Machine-learning estimates, not calculations

- film of Nb5Se4(100) on β-MoTe2(001): surrogate r2SCAN+rVV10 work of separation 0.22 J/m2
- Fm-3m LaMg3(110) on Pbcn MgTe2O5(001): surrogate r2SCAN+rVV10 (remark: this method failed a lab check: work of separation) work of separation 3.63 J/m2
- film of Cu(110) on VFeSb(110): surrogate r2SCAN+rVV10 (remark: this method failed a lab check: work of separation) work of separation 2.74 J/m2
- film of ZrH2(101) on NiSb(10-11): surrogate r2SCAN+rVV10 work of separation 2.21 J/m2
- Pm-3m AuZn(110) on Fm-3m TaN(100): surrogate r2SCAN+rVV10 work of separation 2.06 J/m2
- I4/mmm In(110) on Pn-3m SiC2N4(100): surrogate r2SCAN+rVV10 (remark: this method failed a lab check: work of separation) work of separation 0.66 J/m2
- film of CdTe(111)B on KO(111): surrogate r2SCAN+rVV10 work of separation 0.65 J/m2
- film of GdTaO4(010) on SnS2(0001): surrogate r2SCAN+rVV10 work of separation 0.23 J/m2
- P63/mmc Er(10-10) on Fm-3m SrF2(111): surrogate r2SCAN+rVV10 (remark: this method failed a lab check: work of separation) work of separation 0.8 J/m2
- film of SrS2(001) on ZnCr2O4(100): surrogate r2SCAN+rVV10 work of separation 2.14 J/m2
- Pmmn RuB2(100) on Fm-3m Li2S(111): surrogate r2SCAN+rVV10 (remark: this method failed a lab check: work of separation) work of separation 0.83 J/m2
- film of PaIr3(100) on PtSn(10-11): surrogate r2SCAN+rVV10 work of separation 3.41 J/m2
- Cmcm TiSi2(021) on Pm-3m NiAl(110): surrogate r2SCAN+rVV10 work of separation 2.57 J/m2
- film of CuS2(100) on MgRh2O4(100): surrogate r2SCAN+rVV10 (remark: this method failed a lab check: work of separation) work of separation 2.02 J/m2
- film of ScSb(100) on AlInAs2(001) [zincblende (100)]: surrogate r2SCAN+rVV10 (remark: this method failed a lab check: work of separation) work of separation 1.19 J/m2
- Fm-3m CeO2(111) on R-3m TlErS2(0001): surrogate r2SCAN+rVV10 work of separation 0.29 J/m2
- film of Ru(0001) on SiO2(100) (P41212): surrogate r2SCAN+rVV10 (remark: this method failed a lab check: work of separation) work of separation 2.26 J/m2
- Cu(001) bonded to WSi-terminated W5Si3(110): surrogate r2SCAN+rVV10 (remark: this method has passed no lab check, and failed one on pairs that react) work of separation 3.94 J/m2
- film of TiN(100) on Hf2N2S(0001): surrogate r2SCAN+rVV10 (remark: this method failed a lab check: work of separation) work of separation 1.83 J/m2
- P-6m2 MoC(10-10) on P213 PtAl(110): surrogate r2SCAN+rVV10 work of separation 3.09 J/m2
- film of Pb(111) on Pd16S7(110): surrogate r2SCAN+rVV10 work of separation 2.24 J/m2
- Ce(001) bonded to quartz-structured SiO2(0001): surrogate r2SCAN+rVV10 (remark: this method failed a lab check: a work of adhesion's change between two substrates) work of separation 0.4 J/m2
- film of LaCd(100) on HfSi(001): surrogate r2SCAN+rVV10 work of separation 2.24 J/m2
- film of Cu3Al(100) on NbSe2(0001): surrogate r2SCAN+rVV10 work of separation 1.3 J/m2
- film of RbSmO2(0001) on Ca2PI(0001): surrogate r2SCAN+rVV10 work of separation 0.17 J/m2
- film of LiC(011) on BaCu4S3(021): surrogate r2SCAN+rVV10 work of separation 1.02 J/m2
- film of Co2Al9(101) on SiC(111)A (F-43m): surrogate r2SCAN+rVV10 (remark: this method failed a lab check: work of separation) work of separation 4.57 J/m2
- film of cubic La(100) on TaO2(100): surrogate r2SCAN+rVV10 work of separation 1.66 J/m2
- film of Ca2Si(011) on CuAlS2(110): surrogate r2SCAN+rVV10 work of separation 1.19 J/m2
- film of MoC(11-20) on Cu2ZnGeS4(110): surrogate r2SCAN+rVV10 (remark: this method failed a lab check: work of separation) work of separation 1.78 J/m2
- film of Co2MnGe(100) on Co2MnSi(110): surrogate r2SCAN+rVV10 work of separation 4.6 J/m2
- film of Ag(100) on rhombohedral MoS2(0001): surrogate r2SCAN+rVV10 (remark: this method failed a lab check: work of separation) work of separation 0.8 J/m2